Formula; Space group; Method; Remark; Result
CsTlI4; I41/a; ML-HSE06; -; optical dielectric constant 4.10
(11-20) hexagonal Na2Hf7ZrTi4Bi4 surface; P-6m2; ML-r2SCAN; -; γ_surf 1.10 J/m^2
Y6Ni2Cu; Immm; ML-PBEsol + SOC; -; room-temperature resistivity 208 μΩ-cm
monoclinic CsTlIn2Te4; C2/m; ML-r²SCAN+rVV10; -; isotropic average of the lattice thermal conductivity tensor at room temperature without isotopic disorder (phonon Boltzmann equation, r2SCAN meta-GGA) 0.34 W/(m K)
Li3P(0001)/InP(111)B interface, lattice match 2; -; ML-r²SCAN+rVV10 with HSE06 band edges; -; VBO (Li3P relative to InP) 0.19 eV
orthorhombic BaCdTiTe4; Ama2; ML-HSE06; -; predicted band gap 1.75 eV
a-Hf0.65Zr0.24Y0.11O0.514N0.954; -; ML-r²SCAN+rVV10; a learned potential made the glass; tensile modulus 154 GPa
a-ZrO2–Re3Ta interface; -; ML-r2SCAN; a learned potential made the glass; unrelaxed W_sep 3.35 J/m^2